Learned estimates of DFT results for materials that may not exist

We ran ML-HSE06 on Pd(Te) in Zn₃TePtO₇ in Cc, No. 9 (remark: further charges may be stable) and found that its (+1/0) thermodynamic transition level above the valence band edge is 0.12 eV.
We ran ML-r²SCAN with HSE06 band edges on Sr(Ag) in Ag₂ZnGeSe₂S₂ in C2, No. 5 (remark: further charges may be stable) and found that its (+1/0) thermodynamic transition level above the valence band edge is 1.41 eV.
When Y on O's site in BiScO4 in Cmmm is calculated with ML-r²SCAN with HSE06 band edges (remark: further charges may be stable), the (+1/0) thermodynamic transition level above the valence band edge is 1.63 eV.
When Fe(Ga) in gallium aluminum nitride Ga₂AlN₃ in Imm2, No. 44 is calculated with ML-DD-RSH-CAM (remark: further charges may be stable), the (+1/0) thermodynamic transition level above the valence band edge is 0.34 eV.